Machine-learning estimates, not calculations

crystal; functional; remark; result
Fm-3m Rh2P(110) on Pnma NdRhO3(100); surrogate r2SCAN+rVV10; this method failed a lab check: work of separation; work of interfacial separation 2.24 J m-2
Re(0001)–YB₆(111) interface; surrogate r2SCAN+rVV10; this method has passed no lab check, and failed one on pairs that react; work of separation (WoS) 3.39 J m-2
tetragonal CuInSe₂(110) with a cubic K₂SnCl₆(110) overlayer; surrogate r2SCAN+rVV10; -; work of interfacial separation 0.25 J m-2
cubic ZrRh₃(111) with a cubic NiAl(110) overlayer; surrogate r2SCAN+rVV10; -; work of interfacial separation 4.01 J m-2
NaCl-type KI(100) with an orthorhombic MoGe₂(101) overlayer; surrogate r2SCAN+rVV10; this method failed a lab check: work of separation; work of interfacial separation 0.56 J m-2
MgAgAs-type HoAuSn(110) with a cubic Laves phase MgCu₂(100) overlayer; surrogate r2SCAN+rVV10; this method failed a lab check: work of separation; work of interfacial separation 2.27 J m-2
α-Ti₃SiC₂(0001) with an orthorhombic ZrPtGe(101) overlayer; surrogate r2SCAN+rVV10; -; work of interfacial separation 4.27 J m-2
hexagonal AlN(11-20) with a B2 HoHg(100) overlayer; surrogate r2SCAN+rVV10; this method failed a lab check: work of separation; work of interfacial separation 2.82 J m-2
tetragonal TlAlF₄(001) with an orthorhombic Ir₂Si(010) overlayer; surrogate r2SCAN+rVV10; this method failed a lab check: work of separation; work of interfacial separation 0.44 J m-2
tetragonal Zr₂Ni(101) with a Cu3Au-type NbIr₃(110) overlayer; surrogate r2SCAN+rVV10; -; work of interfacial separation 5.35 J m-2
B2 SmRh(110) with a tetragonal TiAl(110) overlayer; surrogate r2SCAN+rVV10; -; work of interfacial separation 2.89 J m-2
tetragonal GeO₂(100) with a cubic SrS(100) overlayer; surrogate r2SCAN+rVV10; -; work of interfacial separation 0.73 J m-2
Fm-3m Cs2PtCl6(111) on R3m InSe(0001); surrogate r2SCAN+rVV10; -; work of interfacial separation 0.19 J m-2
Sr(001) on N-ended Ti3AlN(111) (antiperovskite structure); surrogate r2SCAN+rVV10; this method has passed no lab check, and failed one on pairs that react; work of separation (WoS) 1.75 J m-2
hexagonal Pt₂B(0001) with a tetragonal TaO₂(101) overlayer; surrogate r2SCAN+rVV10; -; work of interfacial separation 2.56 J m-2
face-centered cubic Au(111) with a 413 MAX phase AlTi₄N₃(0001) overlayer; surrogate r2SCAN+rVV10; -; work of interfacial separation 4.64 J m-2
trigonal MgAl₂C₂(0001) with a tetragonal TiAl(101) overlayer; surrogate r2SCAN+rVV10; this method failed a lab check: work of separation; work of interfacial separation 2.12 J m-2
trigonal CaMg₂Sb₂(0001) with a hexagonal Sr(0001) overlayer; surrogate r2SCAN+rVV10; this method failed a lab check: work of separation; work of interfacial separation 0.87 J m-2
hexagonal Ti₃Se₄(11-20) with a γ-Ni(100) overlayer; surrogate r2SCAN+rVV10; -; work of interfacial separation 2.1 J m-2
Fm-3m TaN(100) on Pm-3m NiAl(110); surrogate r2SCAN+rVV10; -; work of interfacial separation 2.46 J m-2
rhombohedral MoB₂(10-14) with a rock-salt NbN(100) overlayer; surrogate r2SCAN+rVV10; -; work of interfacial separation 2.8 J m-2
monoclinic HfSe₃(10-1) with a cubic CsAu(110) overlayer; surrogate r2SCAN+rVV10; -; work of interfacial separation 0.49 J m-2
TiAl(101)–B-ended ScB₂(11−21) interface; surrogate r2SCAN+rVV10; this method has passed no lab check, and failed one on pairs that react; work of separation (WoS) 4.28 J m-2
orthorhombic CaTiO₃(001) with a cubic Cu₃NbS₄(110) overlayer; surrogate r2SCAN+rVV10; -; work of interfacial separation 0.93 J m-2